Machine-learning estimates, not calculations

ML-estimated r2SCAN+rVV10 predicts that CuAl(11-2) (C2/m)/Hf3AlN(010) (Cmcm) has a work of separation of 3.89 J/m².

ML-estimated r2SCAN+rVV10 predicts that SrPd2(111) (Fd-3m)/HgF2(100) (Fm-3m) (remark: this method failed a lab check: work of separation) has a work of separation of 2.97 J/m².

ML-estimated r2SCAN+rVV10 gives Re(0001) (P63/mmc)/Ca3PN(110) (Pm-3m) (remark: this method failed a lab check: work of separation) a work of separation of 1.29 J/m².

ML-estimated r2SCAN+rVV10 gives NbAu2(10-11) (P6/mmm)/NdZn(110) (Pm-3m) a work of separation of 2.9 J/m².

ML-estimated r2SCAN+rVV10 gives Fm-3m Yb(111) on Cmcm FeAl6(001) a work of separation of 2.22 J/m².

ML-estimated r2SCAN+rVV10 predicts that Ru4Si3(010) (Pnma)/Bi2SiO5(100) (Cmc21) (remark: this method failed a lab check: work of separation) has a work of separation of 2.03 J/m².

ML-estimated r2SCAN+rVV10 gives the Ta2B(101)/In(101) interface (remark: this method has passed no lab check, and failed one on pairs that react) a work of separation of 2.77 J/m².

ML-estimated r2SCAN+rVV10 gives Ni(111) (Fm-3m)/NaLuS2(10-14) (R-3m) (remark: this method failed a lab check: work of separation) a work of separation of 1.42 J/m².

ML-estimated r2SCAN+rVV10 predicts that GaP(100) (F-43m)/La2Si2O7(011) (P21/c) has a work of separation of 1.36 J/m².

ML-estimated r2SCAN+rVV10 gives Rh(110) (Fm-3m)/LaNbO4(010) (C2/c) (remark: this method failed a lab check: work of separation) a work of separation of 1.18 J/m².

ML-estimated r2SCAN+rVV10 gives TmIn3(110) (Pm-3m)/WN(10-10) (P-6m2) a work of separation of 1.84 J/m².

ML-estimated r2SCAN+rVV10 predicts that I-42m Cu2HgSiTe4(001) on F-43m BP(100) has a work of separation of 1.41 J/m².

ML-estimated r2SCAN+rVV10 gives Ni(111) on MoC(10−11) (tungsten carbide structure) (remark: this method has passed no lab check, and failed one on pairs that react) a work of separation of 4.06 J/m².

ML-estimated r2SCAN+rVV10 gives Fd-3m YPt2(111) on Fm-3m K2Se(111) (remark: this method failed a lab check: work of separation) a work of separation of 1.11 J/m².

ML-estimated r2SCAN+rVV10 predicts that SrNbO3(101) (Pnma)/TiGa3(001) (I4/mmm) has a work of separation of 2.34 J/m².

ML-estimated r2SCAN+rVV10 gives YPo(100) (Fm-3m)/Nb5N6(10-10) (P63/mcm) a work of separation of 2.69 J/m².

ML-estimated r2SCAN+rVV10 gives Fm-3m Cu(100) on Cmcm FeAl6(100) a work of separation of 2.78 J/m².

ML-estimated r2SCAN+rVV10 predicts that the MgWO4(−111)/V(110) interface (remark: this method failed a lab check: a work of adhesion's change between two substrates) has a work of separation of 2.88 J/m².

ML-estimated r2SCAN+rVV10 gives NdCd(110) (Pm-3m)/Ba3SnO(110) (Pm-3m) a work of separation of 1.06 J/m².

ML-estimated r2SCAN+rVV10 gives V(110) (Im-3m)/GaAsO4(01-12) (P3121) (remark: this method failed a lab check: work of separation) a work of separation of 3.98 J/m².

ML-estimated r2SCAN+rVV10 predicts that NbP(001) (I41md)/Ba3GeO(010) (Pnma) (remark: this method failed a lab check: work of separation) has a work of separation of 1.31 J/m².

ML-estimated r2SCAN+rVV10 gives P-3m1 Er2O2Se(01-11) on C2/c GdNbO4(010) a work of separation of 0.88 J/m².

ML-estimated r2SCAN+rVV10 predicts that TaC(100) (Fm-3m)/Pt5Se4(001) (P21/c) has a work of separation of 1.44 J/m².

ML-estimated r2SCAN+rVV10 predicts that C2/m Ni3Sn4(001) on Pm-3n Mo3Si(110) has a work of separation of 3.66 J/m².